All results below come from a machine-learned surrogate that estimates what the named method would give; none is a calculation or measurement. Some random noise has been added.

Checked the ML-HSE06 neutral-pair binding energy for the Ta_Si substitutional defect in the first coordination shell of one O atom in an interstitial position in SiGe (F-43m) and got 1.54 eV.
The ML-HSE06 functional places the pair stabilization energy (energy saved by combining two neutral defects into a neutral complex) for the Na_Si substitutional defect as a nearest neighbour of Ni on the Si sublattice in SiGe at 0.7 eV.
Based on ML-HSE06, the trap binding energy (last interstitial only, all species neutral, positive if trapped) for a single Sb2V defect in silicon after capturing a single W interstitial is estimated at 2.8 eV.
Here the binding energy (cost of moving the two defects far apart, all species neutral) for interstitial Ti as a nearest neighbour of the Ag interstitial in germanium is given by ML-HSE06 as about 1.1 eV.
Next is the nearest-neighbour pair of the Zn interstitial and one Sb atom in place of a host Si atom in SiGe, ordered as zinc blende (the real alloy is random), where ML-HSE06 puts the binding energy (neutral pair relative to its separate neutral parts, positive if bound) at about 0.7 eV.
Turning to the B interstitial attached to a single Zn2V defect in silicon, the ML-HSE06 neutral-interstitial binding energy amounts to about 4.7 eV.
The ML-HSE06 total binding energy (neutral cluster relative to all its separate neutral parts, positive if bound) for the dopant-decorated vacancy P2B2V in Ge is 3.14 eV.
The ML-HSE06 result for the sequential binding energy (energy with which the preformed neutral cluster holds one further neutral interstitial) of silicon containing a single Ni interstitial attached to a dopant-vacancy complex of composition Ga4V is 1.7 eV.
Going by ML-HSE06, the binding energy of the added interstitial for the complex formed when a single Mo interstitial joins a vacancy with one In on neighbouring lattice sites in Ge (Fd-3m) (remark: all defects neutral) should be 2.12 eV.
This section concerns a single Pd interstitial and Se substituting for Si side by side in SiGe (remark: all defects neutral), whose pairwise binding energy in ML-HSE06 is 1.37 eV.
We report the ML-HSE06 neutral-interstitial binding energy for an interstitial Au atom attached to a vacant site bordered by one N in substitutional positions in silicon as 5.55 eV.
Within ML-HSE06, the defect-pair binding energy (all species neutral, positive for attraction) for substitutional Na on the Si site and substitutional Be side by side in Si (Fd-3m) comes to 2.0 eV.
